crystal & space group & case & theory & remark & result \\
\hline
Sr2IrIn8 & P4/mmm & - & ML-r2SCAN & - & plasma frequency 4.4 eV \\
ScPtSe & P4/nmm & - & ML-r²SCAN+rVV10 & - & predicted band gap 0.0 eV \\
CaLu2ZrTe6 & Fdd2 & - & ML-r²SCAN and r²SCAN+rVV10 & - & static dielectric constant 19 \\
Nb & - & isolated Ru solute atom & ML-r2SCAN & - & heat of solution from its element -1.1 eV \\
WNiRu & Cmcm & - & ML-r2SCAN & - & phonon-limited resistivity at 300 K 30 μΩ cm \\
PbZr0.25Sn0.75O3/KNbO3 on La0.5Y0.5Al0.25Sc0.75O3(001) & - & - & an ML model of a dielectric-dependent hybrid+SOC & this method failed a lab check & hole barrier from the first layer into the second 0.6 eV \\
AlIn2AgSn2O7 & Pmm2 & - & ML-r2SCAN & - & electronic permittivity 5.2 \\
HfN(100) (Fm-3m)/Ca3BiN(110) (Pm-3m) interface & - & - & ML-r²SCAN+rVV10 & this method failed a lab check & work of separation 0.8 J/m² \\
amorphous Sn0.7La0.3O1.85 on GaN & - & - & ML-r²SCAN with hybrid band edges & a learned potential made the glass; this method failed a lab check & electron barrier -0.5 eV \\
Pt(100) (Fm-3m)/NdPO4(010) (P2_1/c) Schottky contact & - & - & ML-r²SCAN+rVV10 with HSE06 band edges & this method failed a lab check; 4f levels left out & electron barrier 4.3 eV \\
Ta5Si3 contact on CdTe(110) & - & - & ML-r2SCAN & - & interface energy 1.5 J/m² \\
ZrNiPdAl & P-3m1 & - & ML-r2SCAN & - & plasma frequency 4.2 eV \\
amorphous gallium-germanium-silicon-selenium (14 at.% Ga, 26 at.% Ge, 6 at.% Si and 54 at.% Se) & - & - & an ML model of a learned potential & - & density 4.5 g/cm³ \\
amorphous Si-doped ZnO (10 cation % Si) & - & - & ML-r2SCAN & a learned potential made the glass & static dielectric constant 11 \\
omega-Ti & - & isolated Ir solute atom & ML-r2SCAN & - & heat of solution from its element -1.5 eV \\
Ni2GeSiSe4 & Pna2_1 & - & ML-HSE06 & - & formation energy -0.4 eV per atom \\
Ba2HfIrO6 & P-3m1 & - & ML-r2SCAN & - & bulk modulus 144 GPa \\
weberite-type Na2Te2O7 & - & - & ML-HSE06 & - & predicted band gap 2.7 eV \\
amorphous silicon-boron-carbon-tellurium (8 at.% Si, 41 at.% B, 25 at.% C and 26 at.% Te, ρ = 1.457 g/cm³) & - & - & ML-r²SCAN+rVV10 & a learned potential made the glass & formation energy 0.3 eV/atom \\
ZnGa2P2S & Cmc2_1 & temperature: 300 & ML-r²SCAN+rVV10 & - & mean lattice thermal conductivity with one isotope of each element at 300 K by the Boltzmann equation in r2SCAN 36 W/(m K) \\
LaDy3S6 & P21/m & (31-1) surface, from the bulk band edges & ML-HSE06 & 4f levels left out & ionization energy 6.5 eV \\
amorphous Hf-Al-B-O (cation ratio Hf:Al:B = 69:18:13) & - & - & ML-r2SCAN & a learned potential made the glass & static dielectric constant 15 \\
CaLa2ZrSe6 & C2/c & - & ML-r²SCAN+rVV10 & - & predicted band gap 1.5 eV \\
AgCuIn2Te2Se2 & C2 & - & ML-r²SCAN+rVV10 & - & mean lattice thermal conductivity with one isotope of each element at 300 K by the Boltzmann equation in r2SCAN 1.9 W/(m K) \\